## RbHg2(BO3)F2 [R-3c], neutral Hg vacancy, Hg-rich
ML-r2SCAN results
defect formation enthalpy ΔH_f: 3.18 eV

## Mg5SnO4(YO3)2 [Pnma], neutral O vacancy, O-rich
ML-r2SCAN+U results
defect formation enthalpy ΔH_f: 4.65 eV

## Ti5RaO11 [P21/c, #14], neutral Ti monovacancy (V_Ti), Ti-rich
ML-r2SCAN results
defect formation enthalpy ΔH_f: 12.93 eV

## AgSn4Au [F-43m, #216], neutral Sn monovacancy (V_Sn), Sn-rich
ML-r2SCAN results
defect formation enthalpy ΔH_f: 0.10 eV

## Cu3GeSe4 [I-42m, #121], neutral Cu monovacancy (V_Cu), Cu-rich
ML-r2SCAN+rVV10 results
defect formation enthalpy ΔH_f: 0.92 eV

## CoYbC2 [Amm2, #38], neutral C monovacancy (V_C), C-rich
ML-r2SCAN results
defect formation enthalpy ΔH_f: 1.75 eV

## Ag4Sr3Ba2 [P21/c, #14], neutral Ba monovacancy (V_Ba), Ba-rich
ML-r2SCAN results
defect formation enthalpy ΔH_f: 1.56 eV

## GeF4 [I4/mmm, #139], neutral Ge monovacancy (V_Ge), Ge-rich
ML-r2SCAN+rVV10 results
defect formation enthalpy ΔH_f: 13.55 eV

## Au5Rh3Ba16 [Cm, #8], neutral Au monovacancy (V_Au), Au-rich
ML-r2SCAN results
defect formation enthalpy ΔH_f: 1.26 eV

## Ti5NbC3 [C2/m], neutral C vacancy, C-rich
ML-r2SCAN results
defect formation enthalpy ΔH_f: 2.85 eV

## ZnHg17Mg18S36 [C2, #5], neutral Mg monovacancy (V_Mg), Mg-rich
ML-r2SCAN+rVV10 results
defect formation enthalpy ΔH_f: 5.27 eV

## Sr5Sb5As2 [C2/m, #12], neutral As monovacancy (V_As), As-rich
ML-r2SCAN+rVV10 results
defect formation enthalpy ΔH_f: 0.54 eV

## VFe7 [P-6m2], neutral Fe vacancy, Fe-rich
ML-r2SCAN results
defect formation enthalpy ΔH_f: 1.87 eV

## Al2NiCr3O [Fd-3m, #227], neutral Ni monovacancy (V_Ni), Ni-rich
ML-r2SCAN results
defect formation enthalpy ΔH_f: 2.06 eV

## BaSc2MnS5 [I4/mcm], neutral Ba vacancy, Ba-rich
ML-r2SCAN results
defect formation enthalpy ΔH_f: 6.69 eV

## Ba3SiGe2O9 [P212121, #19], neutral Si monovacancy (V_Si), Si-rich
ML-r2SCAN results
defect formation enthalpy ΔH_f: 12.36 eV

## FeZrAs2 [R-3m, #166], neutral As monovacancy (V_As), As-rich
ML-r2SCAN results
defect formation enthalpy ΔH_f: 2.31 eV

## Hf5C3Te [R3], neutral Te vacancy, Te-rich
ML-r2SCAN results
defect formation enthalpy ΔH_f: 2.38 eV

## ZnAg2SiO4 [Pmn21, #31], neutral O monovacancy (V_O), O-rich
ML-HSE06 results
defect formation enthalpy ΔH_f: 3.51 eV

## Ga2GeTe [I-42d, #122], neutral Ga monovacancy (V_Ga), Ga-rich
ML-r2SCAN+rVV10 results
defect formation enthalpy ΔH_f: 2.07 eV

## Ir3RhB4 [P63/m, #176], neutral Ir monovacancy (V_Ir), Ir-rich
ML-r2SCAN results
defect formation enthalpy ΔH_f: 2.05 eV

## CaB6 [Pm-3m, #221], neutral B monovacancy (V_B), B-rich
ML-r2SCAN results
defect formation enthalpy ΔH_f: 4.30 eV

## Ir4Rh3Cr2 [C2/m, #12], neutral Cr monovacancy (V_Cr), Cr-rich
ML-r2SCAN results
defect formation enthalpy ΔH_f: 2.65 eV

## pyrochlore In2Ge2O7, neutral Ge monovacancy (V_Ge), Ge-rich
ML-r2SCAN results
defect formation enthalpy ΔH_f: 10.29 eV

## TaLiK2Se4 [Fddd, #70], neutral Li monovacancy (V_Li), Li-rich
ML-r2SCAN+rVV10 results
defect formation enthalpy ΔH_f: 3.24 eV

## Y4Cu2Ge9B3Rh6 [P-31m, #162], neutral B monovacancy (V_B), B-rich
ML-r2SCAN results
defect formation enthalpy ΔH_f: 0.37 eV

## Pb4Ga3Mg3La3O18 [C2, #5], neutral O monovacancy (V_O), O-rich
ML-HSE06 results
defect formation enthalpy ΔH_f: 1.46 eV

## HfK2Se3 [Cmcm, #63], neutral Se monovacancy (V_Se), Se-rich
ML-r2SCAN+rVV10 results
defect formation enthalpy ΔH_f: 4.04 eV

## Zr3Ge2As [I-4m2, #119], neutral Ge monovacancy (V_Ge), Ge-rich
ML-r2SCAN results
defect formation enthalpy ΔH_f: 2.24 eV

## CuPtRuHf [Pmmm, #47], neutral Pt monovacancy (V_Pt), Pt-rich
ML-r2SCAN results
defect formation enthalpy ΔH_f: 3.03 eV

## SnGaSr2 [P21/m, #11], neutral Ga monovacancy (V_Ga), Ga-rich
ML-PBEsol results
defect formation enthalpy ΔH_f: 1.25 eV

## Sc3LaTe6 [P21/m, #11], neutral Te monovacancy (V_Te), Te-rich
ML-r2SCAN results
defect formation enthalpy ΔH_f: 2.43 eV